# Machine-learning estimates for known or invented materials

Compound, Symmetry, Method, Universal anisotropy index
Sn₄TiRu₅, P4/mmm, ML-r²SCAN, 0.42
Mg₆AsIn₂N, C2/m, ML-r²SCAN, 1.35
Ho₃CrC₃, Cmcm, ML-r²SCAN, 0.37
YbGe, Pm-3m, ML-r²SCAN, 0.39
PtAu₂Sb₆, P3̄1m, ML-r²SCAN, 0.58
BaAg₂Au₃, P6/mmm, ML-r²SCAN, 0.219
LiRhAl₂, Cmme, ML-r²SCAN, 0.69
YPd2Al5, Immm, ML-r²SCAN, 0.243
Ba₂Ca₅Sc₄MnGa₄, P312, ML-r²SCAN, 0.71
Nd2TiCuAs2Pt2O5, Fddd, ML-r²SCAN, 2.03
Sc₄Zn₃GaPd₂₀, R3̄m, ML-r²SCAN, 1.32
Ba₆AlGa₂Ag₂, P2₁/c, ML-r²SCAN, 0.58